A fitted model's guesses (not first-principles results).

compound; space group; system; method; remark; result
barium niobium oxide (Ba₂Nb₂O₇); Cmc2₁, no. 36; Hᵢ; ML-HSE; further charges may be stable; (1+/0) donor level above the valence band 3.78 eV
gallium molybdenum oxide (GaMoO₄); I4₁md, no. 109; -; ML-r2SCAN+U; -; heat of formation -2.07 eV/atom
Mn2RhN; R3m; (0001) surface; ML-r²SCAN; -; WF 5.20 eV
Y₄MgIn intermetallic; P-1, no. 2; -; ML-r²SCAN; -; ωp 1.71 eV
Si₂₈As₂₄Se₄₈ glass (at.%); -; -; an ML model of a learned potential; -; mass density (ρ) 3.36 g/cm³
bilayer NbSe4I; -; -; ML-r2SCAN+rVV10; this method failed a lab check; work of separation W_sep 0.269 J/m^2
ScPd9Cu2; P4/mmm; (113) surface; ML-r²SCAN; -; WF 4.78 eV
calcium palladium phosphide (CaPd₃P₂); C2/m, no. 12; (001) slab; ML-r²SCAN; -; surface energy γ 1.06 J/m^2